Surrogate-model predictions

compound & theory & remark & work of separation W_sep [J m⁻²] \\
\hline
niobium carbide (100) [Fm-3m] grown on barium titanate (100) [Amm2] & surrogate r2SCAN+rVV10 & this method failed a lab check: work of separation & 1.3 \\
R-3m PtTe(0001) on Fd-3m HfW2(111) & surrogate r2SCAN+rVV10 & - & 2.7 \\
lithium bromide (110) [Fm-3m] grown on NdPdBi (110) [F-43m] & surrogate r2SCAN+rVV10 & - & 0.6 \\
Ti3AlN (110) [Pm-3m] grown on copper dialuminide (110) [I4/mcm] & surrogate r2SCAN+rVV10 & - & 3.8 \\
calcium iodide (0001) [P-3m1] grown on barium aluminate (0001) [P6_322] & surrogate r2SCAN+rVV10 & - & 0.2 \\
Ti9Se2 (010) [Pbam] grown on TaNi2 (001) [I4/mmm] & surrogate r2SCAN+rVV10 & - & 3.4 \\
vanadium diboride (10-11) [P6/mmm] grown on trinickel silicide (110) [Pm-3m] & surrogate r2SCAN+rVV10 & - & 4 \\
R-3m Ge4As2Te7(0001) on Fm-3m ZrO2(111) & surrogate r2SCAN+rVV10 & - & 0.3 \\
HfRu (111) [Pm-3m] grown on MgPd (111) [Pm-3m] & surrogate r2SCAN+rVV10 & - & 4.5 \\
Fm-3m Co(100) on Pm-3m ScPd3(100) & surrogate r2SCAN+rVV10 & - & 3.6 \\
dysprosium dihydride (110) [Fm-3m] grown on Pt2Ge3 (100) [Pnma] & surrogate r2SCAN+rVV10 & - & 2.1 \\
Fd-3m Pd13Te3(100) on Fd-3m Ge(100) & surrogate r2SCAN+rVV10 & this method failed a lab check: work of separation & 2.6 \\
tungsten ditelluride (001) [Pmn2_1] grown on barium selenide (100) [Fm-3m] & surrogate r2SCAN+rVV10 & this method failed a lab check: work of separation & 0.3 \\
tungsten mononitride (10-10) [P-6m2] grown on boron phosphide (110) [F-43m] & surrogate r2SCAN+rVV10 & this method failed a lab check: work of separation & 0.8 \\
P21/c As2Se3(010) on I-42d CdSnAs2(110) & surrogate r2SCAN+rVV10 & - & 0.4 \\
P63/mmc RhTe(10-10) on Im-3m Fe(100) & surrogate r2SCAN+rVV10 & - & 2 \\
Mo(110) on TaSi2(11−21) (C40 structure) & surrogate r2SCAN+rVV10 & this method has passed no lab check, and failed one on pairs that react & 4.4 \\
P-6m2 TaN(10-10) on I4/mmm Pr2O2Te(101) & surrogate r2SCAN+rVV10 & this method failed a lab check: work of separation & 0.9 \\
Pd7Se2 (001) [P2_1/c] grown on lanthanum scandate (100) [Pnma] & surrogate r2SCAN+rVV10 & this method failed a lab check: work of separation & 1.3 \\
manganese arsenide (10-10) [P6_3/mmc] grown on vanadium aluminum carbide (0001) [P6_3/mmc] & surrogate r2SCAN+rVV10 & - & 3.1 \\
rhenium (0001) [P6_3/mmc] grown on KNdS2 (0001) [R-3m] & surrogate r2SCAN+rVV10 & this method failed a lab check: work of separation & 0.5 \\
I4/mcm Cr5B3(112) on I41/a CaZnF4(101) & surrogate r2SCAN+rVV10 & this method failed a lab check: work of separation & 1.9 \\
Pt5Se4 (001) [P2_1/c] grown on Zr5Si3 (10-10) [P6_3/mcm] & surrogate r2SCAN+rVV10 & - & 3.3 \\
P4/nmm ZrSiSe(001) on I4/mcm W2B(001) & surrogate r2SCAN+rVV10 & - & 2.3 \\